Machine-learning estimates for known or invented materials (not simulated directly):

| Formula | Space group | Case | Method | Remark | Result |
|---|---|---|---|---|---|
| Mg3Pd2Mo4 | C2/m, #12 | - | ML-r²SCAN | - | modulus of rigidity (G) 60 GPa |
| a-Si0.73Al0.16B0.11O0.97N0.6 | - | - | ML-r²SCAN+rVV10 | a learned potential made the glass | mass density 2.6 g/cc |
| Na3FeH7 | P42/mnm | - | ML-r²SCAN | - | static k value 9 |
| Bi2Te3(0001)/AlGaN2(010) [wurtzite (10-10)] | - | - | ML-r²SCAN+rVV10 with HSE06 band edges | - | valence-band edge of Bi2Te3 above that of AlGaN2 1.1 eV |
| Ce3Mn4Sn4 | Immm, #71 | - | ML-r²SCAN | - | heat of formation -0.5 eV atom⁻¹ |
| ML ZrS2/Cr(110) | - | - | ML-r²SCAN+rVV10 with HSE06 band edges | this method failed a lab check | Ec − EF at the interface 0.6 eV |
| Y2Cr3Si4 | P21/c, #14 | - | ML-r²SCAN | - | heat of formation -0.5 eV atom⁻¹ |
| Mo3TaB3 | Cmcm | - | ML-r²SCAN | - | compression modulus 310 GPa |
| chalcopyrite ZnGeN2 | - | missing germanium atom (VGe) | ML-HSE | further charges may be stable | trap level Et − Ev (+1/0) 1.9 eV |
| K0.5Ag0.5NbO3/YAl0.25In0.75O3 on K0.5Ag0.5TaO3(001) | - | - | an ML model of a dielectric-dependent hybrid + spin-orbit coupling | this method failed a lab check | valence-band edge of K0.5Ag0.5NbO3 above that of YAl0.25In0.75O3 0.4 eV |
| BeSiN2 | I-42d, #122 | - | ML-r²SCAN | - | static k value 8 |
| Mg26BeO27 | Fm-3m | - | ML-r²SCAN+rVV10 | - | compression modulus 170 GPa |
| amorphous Te oxynitride with 35% N | - | - | ML-r²SCAN | a learned potential made the glass | estimated electronic gap counting tail states 1.8 eV |
| MgB12C2 | C2/c, #15 | missing magnesium atom (VMg), in the growth limit that most favours this defect | ML-r²SCAN with HSE06 band edges | further charges may be stable | formation energy with the Fermi level at midgap 0.2 eV |
| Mg2V2O7 | P-1 | - | ML-HSE | - | optical dielectric constant 3.7 |
| CaPd2Al4 | P42/mnm, #136 | (221) surface | ML-r²SCAN | - | E_surf 1.3 J/m² |
| a-Te35As25Se21Si19 | - | - | ML-r²SCAN+rVV10 | a learned potential made the glass | elastic modulus 17 GPa |
| BaSr3Pb4O12 | Pnma, #62 | (100) surface, from the bulk band edges | ML-r²SCAN | - | VBM depth below vacuum 5.9 eV |
| ZrW2O8 | P213, #198 | tellurium-for-zirconium substitution (TeZr) | an ML model of the study of a defect (r²SCAN, against HSE06's band edges) | further charges may be stable | ΔEf of the defect at midgap under optimal growth conditions for its formation 0.7 eV |
| CaBi2ZrS6 | C2/c, #15 | - | ML-r²SCAN | - | effective hole mass 1.0 m₀ |
| Ca2Al7CoNi4 | Pnma | - | ML-r²SCAN | - | estimated Eg 0.0 eV |
| Bi(0001) deposited on PbF2(111) (fluorite type) | - | - | ML-r²SCAN+rVV10 with HSE06 band edges | - | Ec − EF at the interface 2.3 eV |
| La4Ga12Cu | C2/m, #12 | - | ML-r²SCAN | - | ħω_p 3.5 eV |
| LaCoZn2Ga | P4/mmm, #123 | - | ML-r²SCAN | - | ħω_p 2.9 eV |